Rough figures, taken from calculations and perturbed at random

compound; symmetry; case; functional; remark; result
monoclinic ZrO2; P21/c; La on Zr's site next to N on O's site; approximate HSE06; -; pairing energy (La_Zr′ + N_O•••• ⇌ (La_Zr–N_O)•••, energy released on pairing) 1.28 eV
α-quartz silicon(IV) oxide; P3₂21; C_O–Mg_Si; approximate HSE06; C_O–Mg_Si(+1) may not be converged; (+1/0) CTL above the VBM 4.82 eV
4H-carborundum; -; Al_Si–Mg_Si; approximate HSE06; -; (-1/-2) CTL above the VBM 1.34 eV
zinc-blende ZnS; -; Ag_Zn–Na_Zn; approximate HSE06; -; pairing energy (E_F at the CBM, energy released on pairing) -0.43 eV